Neural-network predictions for real and hypothetical materials (not calculations)

Formula & Functional & Density [g/cc] \\
\hline
amorphous Si$_{0.51}$Al$_{0.49}$O$_{1.03}$N$_{0.48}$ & an ML model of a learned potential & 2.78 \\
amorphous Te$_{69}$Si$_{23}$Ge$_{8}$ & an ML model of a learned potential & 4.55 \\
amorphous S$_{49}$Ge$_{30}$Se$_{13}$As$_{8}$ & an ML model of a learned potential & 3.09 \\
amorphous SiO$_{2}$-TiO$_{2}$-Ta$_{2}$O$_{5}$ (molar ratio 83.3:12.5:4.2) & an ML model of a learned potential & 2.66 \\
amorphous Te$_{33}$As$_{30}$Se$_{30}$Sb$_{7}$ & an ML model of a learned potential & 5.01 \\
amorphous Te$_{82}$Ge$_{13}$S$_{5}$ & an ML model of a learned potential & 5.41 \\
amorphous As$_{55}$Te$_{27}$Sb$_{14}$Si$_{4}$ & an ML model of a learned potential & 5.24 \\
amorphous Mg49Ta26As22Ti3 oxide & an ML model of a learned potential & 4.92 \\
amorphous La$_{2}$O$_{3}$-Y$_{2}$O$_{3}$-SiO$_{2}$ (molar ratio 42.7:28.2:29.1) & an ML model of a learned potential & 5.32 \\
amorphous Si$_{0.67}$Ta$_{0.33}$O$_{1.74}$N$_{0.28}$ & an ML model of a learned potential & 4.00 \\
amorphous SiO$_{2}$-MgO-Sc$_{2}$O$_{3}$ (molar ratio 72.2:24.7:3.1) & an ML model of a learned potential & 2.43 \\
amorphous SiO$_{2}$-Al$_{2}$O$_{3}$-Y$_{2}$O$_{3}$ (molar ratio 67.5:31.1:1.3) & an ML model of a learned potential & 2.51 \\
amorphous Al$_{2}$O$_{3}$-SiO$_{2}$-MgO (molar ratio 36.1:42.2:21.8) & an ML model of a learned potential & 2.66 \\
amorphous SrO-Al$_{2}$O$_{3}$-HfO$_{2}$ (molar ratio 59.6:17:23.4) & an ML model of a learned potential & 4.55 \\
amorphous Y53As37Sr10 oxide & an ML model of a learned potential & 4.64 \\
amorphous Te6Ga6Si5Ge83 & an ML model of a learned potential & 4.87 \\